Machine-learning estimates, not calculations

| formula | system | functional | remark | result |
|---|---|---|---|---|
| monoclinic ZrO2 | Li on Zr's site next to Nb on Zr's site | ML-predicted HSE06 | shallow levels aren't counted | position of the 0/-2 level above the VBM 1.5 eV |
| 4H-SiC | complex of Co in place of one Si atom and Pt in place of one Si atom | ML-predicted HSE06 | shallow levels aren't counted | +1/0 thermodynamic level (from VBM) 0.53 eV |